ML estimates for materials that may not exist (not calculations):

crystal, symmetry, case, theory, remark, "defect's formation energy in mid-gap, under the growth that favours it [eV]"
Sc3YO6, P21/m, N dopant on an O site, "an ML model of the study of a defect (r²SCAN, against HSE06's band edges)", further charges may be stable, 1.77